These calculated values have been blurred a little, so none is exact

When substitutional Hf on the Si sublattice paired with Mg at a Si site in β-Si3N4 is calculated with approximate HSE06, the binding energy (positive if they attract) (between neutral defects) is 0.5 eV.
When Li occupying one Be site immediately neighbouring one Li atom in place of a host Be atom in wurtzite BeO is calculated with approximate HSE06, the binding energy of the neutral pair is 0.63 eV.
We ran approximate HSE06 on one Si atom in place of a host B atom and a vacancy left by a missing B atom on neighbouring sites in c-BAs and found that its 0/-1 level relative to the VBM is 1.26 eV.
We ran approximate HSE06 on the first-neighbour pair formed by the W-on-Hf substitution and an empty Zr lattice site in HfZrO4 (space group Pc) (an ordered alloy) (remark: v_Zr(0) can rearrange into a lower defect; the host may rearrange around v_Zr(0); v_Zr can rearrange into a lower defect; a level of W_Hf–v_Zr may be missing) and found that its neutral-state association energy is 4.17 eV.
When O substituting for C paired with the S_C substitutional defect at nearest-neighbour distance in C (space group Fd-3m) is calculated with approximate HSE06 (remark: O_C–S_C(-2) has rearranged away from the named sites), the complex binding energy, O_C(-2) + S_C(0) → O_C–S_C(-2) is 6.22 eV.
We ran approximate HSE06 on the As_Si-O_i pair in zinc-blende SiGe (space group F-43m) (an ordered alloy) (remark: As_Si–O_i(+1) can rearrange into a lower defect) and found that its energy gain upon As_Si(+1) + O_i(0) → As_Si–O_i(+1) is 0.2 eV.
We ran approximate HSE06 on the Zn_Ga-H_i pair in crystalline InGaZnO4, with Ga and Zn ordered in rows and found that its binding energy (positive if they attract) (Zn_Ga(0) + H_i(+1) → Zn_Ga–H_i(+1)) is 0.01 eV.
When a single Ti atom replacing Al immediately neighbouring Ge on the Al sublattice in alpha-Al2O3 (space group R-3c) is calculated with approximate HSE06, the complex binding energy, Ge_Al(+1) + Ti_Al(0) → Ge_Al–Ti_Al(+1) is 0.35 eV.
We ran approximate HSE06 on Zr on Si's site next to Zr on Si's site in α-quartz SiO2 and found that its complex binding energy, Zr_Si(0) + Zr_Si(0) + h⁺ → Zr_Si–Zr_Si(+1) is 0.48 eV.
When Al on Zr's site next to Ta on Zr's site in monoclinic ZrO2 (space group P21/c) is calculated with approximate HSE06 (remark: the host may rearrange around Al_Zr–Ta_Zr(+2)), the +2/+1 ionization level above the VBM is -0.03 eV.
We ran approximate r2SCAN on C_N bound to a nearest-neighbour N vacancy in TiN (space group Fm-3m) (rock-salt) and found that its migration enthalpy (in all three dimensions) is 4.44 eV.
When the Mg-on-Ga substitution as a nearest neighbour of Cl on the O sublattice in beta-Ga2O3 (space group C2/m) is calculated with approximate HSE06, the binding energy (positive if they attract) (Fermi level at mid-gap) is 0.39 eV.
When interstitial Zr carrying total charge +4 in HfO2 (space group P21/c) (monoclinic) is calculated with approximate r2SCAN, the long-range migration barrier (along [1 0 0]) is 2.79 eV.
We ran approximate HSE06 on a complex of N at an O site and P in place of one Si atom in zircon, ZrSiO4 (remark: the host may rearrange around N_O–P_Si(+3)) and found that its binding energy (positive if they attract) (N_O(+2) + P_Si(+1) → N_O–P_Si(+3)) is -0.83 eV.
When a V_Mg vacancy beside Ga on the Mg site in rock-salt MgO is calculated with approximate HSE06, the thermodynamic +2/+1 level above the valence band is -0.31 eV.
We ran approximate HSE06 on the -2 state of the interstitial S atom in Si2N2O (orthorhombic) and found that its migration barrier (along [0 0 1]) is 0.49 eV.
When a complex of one S atom in place of a host N atom and C on the Ga sublattice at nearest-neighbour separation in wurtzite GaN (space group P63mc) is calculated with approximate HSE06 (remark: the host may rearrange around C_Ga–S_N(0)), the +1/0 level relative to the VBM is 2.6 eV.
When interstitial P in the -1 charge state in rhombohedral LaAlO3 is calculated with approximate HSE06 (remark: r2SCAN's barrier changed by -0.32 eV from the smaller supercell to the larger, so it may not be converged in the cell's size), the rate-limiting migration barrier (in all three dimensions) is 1.63 eV.
We ran approximate HSE06 on the Pt_Si-H_i pair in silicon and found that its energy gain upon Pt_Si(0) + H_i(+1) → Pt_Si–H_i(+1) is 1.12 eV.
When an extra H atom between lattice sites directly beside C on the O sublattice in bixbyite In2O3 is calculated with approximate HSE06 (remark: the host may rearrange around C_O–H_i(+3)), the ε(+3/+1) above the valence band maximum is 1.74 eV.
We ran approximate HSE06 on Li replacing an Al atom in 2H-AlN and found that its transition level above valence band (-1/-2) is 1.69 eV.
We ran approximate DFT-HSE06 on antisite Si on the C sublattice paired with a vanadium dopant on a Si site in 4H-carborundum (space group #186) and found that its binding energy (Si(C)^{•} + vanadium(Si)^{•} + h⁺ ⇌ (Si(C)-vanadium(Si))^{•••}, energy released on pairing) is 1.44 eV.
We ran approximate HSE06 on the 1NN complex of Nb occupying one Mo site with Se substituting for S in 2H-MoS2 (space group P63/mmc) and found that its stabilization energy of the pair in Nb_Mo(-1) + Se_S(0) → Nb_Mo–Se_S(-1) is -0.06 eV.
When Na on the Cd site next to a P_Te substitution in zinc-blende CdTe is calculated with approximate HSE06 (remark: the host may rearrange around Na_Cd–P_Te(+2); the host may rearrange around P_Te(+1)), the binding energy (positive if they attract) (Fermi level at the valence band's top) is 1.11 eV.
When the Al_Sc-Mg_Sc complex in bixbyite Sc2O3 is calculated with approximate HSE06 (remark: the host may rearrange around Al_Sc–Mg_Sc(+1); the host may rearrange around Al_Sc–Mg_Sc(+2)), the +2/+1 thermodynamic level (from VBM) is 0.52 eV.
When a complex of substitutional Bi on the Ge sublattice and an O atom at an interstitial site in germanium is calculated with approximate HSE06, the neutral-state association energy is -0.29 eV.
When Zr at a site normally held by La and the F-on-O substitution on neighbouring sites in hexagonal La2O3 is calculated with approximate HSE06, the ε(+2/+1) − E_V is 4.96 eV.
When a complex of Cl substituting for O and Cl on the O sublattice at nearest-neighbour separation in wurtzite ZnO (space group P63mc) is calculated with approximate HSE06, the stabilization energy of the pair in Cl_O(+1) + Cl_O(+1) → Cl_O–Cl_O(+2) is -0.38 eV.
When interstitial Li diffusion in GaSb (space group F-43m) (zinc-blende, charge +1) is calculated with approximate HSE06, the kinetic barrier to long-range diffusion (in all three dimensions) is 0.37 eV.
When silicon substituting for hafnium in hafnon, HfSiO4 is calculated with approximate HSE06, the E(-1/-2) − E_VBM is 5.69 eV.
When an extra O atom between lattice sites with Ge on the Y sublattice as its nearest neighbour in cubic Y2O3 is calculated with approximate HSE06, the energy of the +2/+1 transition above the valence band top is 0.75 eV.